Rough figures, taken from calculations and perturbed at random.

The predicted bulk-to-site segregation energy for Ga substituting for Ge in plane 2 (site 3, 2 Ge and 2 Si neighbors) at the a-Ti0.33(Si,Ge)0.67/Si0.5Ge0.5 interface, sample 2, using approximate HSE06+SOC, is -0.28 eV.
As for B substituting for Si in plane 4 (site 3, 4 Si neighbors) at the a-Ti0.50Si0.50/Si interface, sample 6, the bulk-to-site segregation energy with approximate HSE06+SOC comes out at about -0.54 eV.
For the bulk-to-site segregation energy of As for Si in plane 2 (site 1, with 1 Ti and 4 Si as neighbours) at a contact of amorphous Ti0.50Si0.50 on Si, sample 11, approximate r2SCAN (VASP, relaxed) yields -0.38 eV.
The bulk-to-site segregation energy for Al for Si in plane 2 (site 3, with 4 Si as neighbours) at a contact of amorphous Ni0.50Si0.50 on Si, sample 4, according to approximate HSE06+SOC, is -0.5 eV.
Evaluating the bulk-to-site segregation energy for B substituting for Si in plane 5 (site 1, 4 Si neighbors) at the a-Ti0.50Si0.50/Si interface, sample 1 with approximate r2SCAN (VASP, relaxed) gives -0.44 eV.
Method: approximate HSE06+SOC; property: bulk-to-site segregation energy; structure: wide sample 7 of the contact of amorphous Ti0.50Si0.50 on silicon with Si replaced by Sn at plane 3, site 1 (4 Si neighbours); value: 0.0 eV.
For substitutional B on Si site 1, coordinated by 2 Ti and 4 Si, on the film side of the interface between Si and amorphous Ti0.50Si0.50 (wide sample 4), approximate r2SCAN (VASP, relaxed, k points: 3) gives the bulk-to-site segregation energy as about -0.98 eV.
Turning to the boron dopant occupying germanium site 3, surrounded by 4 Ti and 3 Si, in the film of an a-Ti0.50(Si,Ge)0.50-on-Si0.5Ge0.5 contact (wide sample 3), the approximate r2SCAN (VASP, relaxed) bulk-to-site segregation energy amounts to -1.0 eV.
Turning to the P-for-Si substitution in layer 5 of wide a-Ti0.50(Si,Ge)0.50/Si0.5Ge0.5 interface sample 3 (site 3, NN: 1 Ge + 3 Si), the approximate r2SCAN (VASP, relaxed, k points: 3) bulk-to-site segregation energy amounts to -0.61 eV.
For In in a void of the film (site 1, with 4 Ge and 3 Si as neighbours) at a contact of amorphous Ti0.33(Si,Ge)0.67 on Si0.5Ge0.5, sample 1, the bulk-to-site segregation energy at the approximate r2SCAN (VASP, relaxed, spin orbit: False) level of theory is about -0.87 eV.
For the bulk-to-site segregation energy for the As dopant occupying Si site 8 in the film of an a-Ti0.50(Si,Ge)0.50-on-Si0.5Ge0.5 contact (coordination 3 Ti + 1 Ge + 1 Si, sample 7), the approximate r2SCAN (VASP, relaxed) value is -1.49 eV.
Evaluating the bulk-to-site segregation energy for P substituting for Si in plane 3 (site 4, 4 Si neighbors) at the a-Co0.50Si0.50/Si interface, sample 2 with approximate HSE06+SOC gives about -1.05 eV.
With approximate r2SCAN (VASP, relaxed, k points: 3), the bulk-to-site segregation energy for Ga substituting for Ge in plane 5 (site 5, 3 Ge and 1 Si neighbors) at the a-Ti0.50(Si,Ge)0.50/Si0.5Ge0.5 interface, wide sample 3 is -0.1 eV.
Checked the approximate HSE06+SOC bulk-to-site segregation energy for the selenium dopant replacing silicon at film site 10, next to 5 Ti and 4 Si atoms, in sample 24 of an amorphous Ti0.50Si0.50 contact to silicon and got about -1.6 eV.
We report the approximate HSE06 (Ansatz, unrelaxed, k points: 2, spin: True) bulk-to-site segregation energy for B for Si in plane 1 (site 1, with 3 Co and 2 Si as neighbours) at a contact of amorphous Co0.50Si0.50 on Si, sample 1 as -0.7 eV.
